{"formula": "orthorhombic SnCu2GeS4", "sg": "Pmc21", "xc": "ML-r2SCAN+rVV10", "bulk elastic modulus [GPa]": 62}
{"formula": "MoAs", "sg": "Pnma", "xc": "ML-r2SCAN", "bulk elastic modulus [GPa]": 177}
{"formula": "tetragonal Mo5I4", "sg": "I4/m", "xc": "ML-r2SCAN", "bulk elastic modulus [GPa]": 32.1}
{"formula": "tetragonal Sn3AsOsPd3Pt4", "sg": "P42mc", "xc": "ML-r2SCAN", "bulk elastic modulus [GPa]": 178}
{"formula": "triclinic MgPdZn2Sc", "sg": "P1", "xc": "ML-r2SCAN", "bulk elastic modulus [GPa]": 88}
{"formula": "Rh3Zr4Te12", "sg": "Imm2", "xc": "ML-PBEsol", "bulk elastic modulus [GPa]": 42.6}
{"formula": "orthorhombic KCr3F9", "sg": "Amm2", "xc": "ML-r2SCAN+U", "bulk elastic modulus [GPa]": 59}
{"formula": "orthorhombic Y3Al2Co4Ni15B10", "sg": "Cmmm", "xc": "ML-r2SCAN", "bulk elastic modulus [GPa]": 208}
{"formula": "MoCrNiRh", "sg": "Pmmm", "xc": "ML-r2SCAN", "bulk elastic modulus [GPa]": 225}
{"formula": "orthorhombic MgAgZnGa2", "sg": "Cmcm", "xc": "ML-r2SCAN", "bulk elastic modulus [GPa]": 71}
{"formula": "monoclinic TaVIn", "sg": "P21/m", "xc": "ML-r2SCAN", "bulk elastic modulus [GPa]": 126}
{"formula": "trigonal Zn3SnSbAu3", "sg": "P3", "xc": "ML-r2SCAN", "bulk elastic modulus [GPa]": 85}
{"formula": "hexagonal Zr3Fe2As3", "sg": "P-62m", "xc": "ML-r2SCAN", "bulk elastic modulus [GPa]": 128}
{"formula": "orthorhombic Ba2CaTiMoO7", "sg": "Imm2", "xc": "ML-r2SCAN+U", "bulk elastic modulus [GPa]": 152}
{"formula": "monoclinic AgIn2O4", "sg": "P21/c", "xc": "ML-r2SCAN", "bulk elastic modulus [GPa]": 143}
{"formula": "orthorhombic Ca(SCN)Br·H2O", "sg": "Pnma", "xc": "ML-r2SCAN+rVV10", "bulk elastic modulus [GPa]": 25.5}